Compound  Space group  Case  Functional  Remark  Result
Zr2LuN3(011)  Immm, #71  -  ML-LDA  -  workfunction 3.01 eV
non-crystalline In0.6Zn0.27Hf0.1Sn0.03O1.43  -  -  ML-r2SCAN  a learned potential made the glass  static dielectric constant 16.2
PdGeO3  I4/mcm, #140  Pd interstitial, under the most favorable growth conditions for the defect  ML-r²SCAN with HSE06 band edges  further charges may be stable  defect formation energy E^f for a mid-gap Fermi level 3.45 eV
SnSr2O4  I4/mmm, #139  -  ML-r2SCAN  -  electron effective mass 0.38 m0
non-crystalline Nb0.49Ge0.35In0.16O2.165  -  -  ML-r²SCAN+rVV10  a learned potential made the glass  mass density (ρ) 4.48 g/cm³
SnThSe2O2  Cmce, #64  -  ML-r2SCAN  without LO-TO splitting  highest-frequency Γ mode without LO–TO splitting 586 cm^-1
β-U2Na2O7(20-1)  -  from the bulk band edges  ML-HSE06  -  E_vac − E_VBM 7.28 eV
Ti3Re2SeCu3  I4/mmm, #139  -  ML-r²SCAN, from the Fermi surface  -  mean plasma energy ħω_p 3.28 eV
Au2CuO4  I41/a, #88  Tb on the Cu site  ML-r²SCAN with HSE06 band edges  further charges may be stable; 4f levels left out  trap level Et − Ev (+/0) 1.81 eV
Be12Co(100)  I4/mmm, #139  -  ML-r2SCAN  -  surface energy per unit area 2.07 J/m2
In0.1875Al0.8125As0.8125P0.1875/MgS heterostructure, pseudomorphic on Zn0.75Cd0.25Se(001)  -  -  ML-HSE06 + spin-orbit coupling  this method failed a lab check  conduction-band offset (second layer minus the first layer) 0.24 eV
RbHTe  Amm2, #38  -  ML-HSE06  -  predicted VBM–CBM gap 0.95 eV
Pt4Co5Mn  P4/m, #83  -  ML-r2SCAN  -  E_form -0.20 eV per atom
WSi2(110) contact to single-layer MoS2  -  -  ML-r²SCAN+rVV10  -  unrelaxed work of separation W_sep 0.95 J/m2
NpLuPO  Pmc21, #26  -  ML-r2SCAN  -  predicted VBM–CBM gap 0.00 eV
NaSiB3O7  P21, #4  -  ML-r²SCAN+rVV10  -  modulus of rigidity 47.7 GPa
Y12Co6Ga  Im-3  -  ML-r2SCAN  -  modulus of rigidity 30.3 GPa
ordered Mg0.25Cd0.75O  P-31c, #163  Cd hopping between interstitial positions, ion charge: 2, path: the easiest  ML-HSE06 on a learned potential's paths  -  migration barrier Em 0.32 eV
Cd2SeS  I-42d  neutral Se vacancy, Se-rich  ML-r²SCAN+rVV10  -  defect formation energy 2.98 eV
non-crystalline Al0.46B0.44Si0.1O1.55  -  -  ML-r²SCAN+rVV10  a learned potential made the glass  Young's modulus 78 GPa
Al2CaSrGe2N6  P1, #1  -  ML-HSE06  -  high-frequency dielectric constant ε∞ 4.59
film of CuAu(101) on Nb2O5(111)  -  -  ML-r²SCAN+rVV10 with HSE06 band edges  -  n-type Schottky barrier 0.66 eV
RaSr3Zr4O12  P21/c  -  ML-HSE06  -  predicted VBM–CBM gap 5.02 eV
Bi2GaLa6Se2N(111)  P21/m, #11  -  ML-r²SCAN+rVV10  -  workfunction 3.08 eV
amorphous Sb41Ge23Se36  -  -  ML-r²SCAN+rVV10  a learned potential made the glass  Young's modulus 28.9 GPa
CrEuK2I6  I4/m, #87  -  ML-r²SCAN+U+rVV10  -  E_form -1.38 eV per atom
TlYTe4  P4/nbm  -  ML-r²SCAN+rVV10  -  predicted VBM–CBM gap 0.25 eV
RbCsS  C222, #21  -  ML-r2SCAN  -  predicted VBM–CBM gap 2.50 eV
film of Cr(110) on PbO(001)  -  -  ML-r²SCAN+rVV10 with HSE06 band edges  -  n-type Schottky barrier 0.54 eV
Zn2CuMg3  Cmmm, #65  -  ML-r2SCAN  -  predicted VBM–CBM gap 0.00 eV
Ga3Nd5Ca2Te10  Cm, #8  -  ML-r²SCAN+rVV10  4f levels left out  predicted VBM–CBM gap 0.30 eV
PdCdRb2Cl6  I4/mmm, #139  -  ML-r²SCAN+rVV10  -  E_form -1.57 eV per atom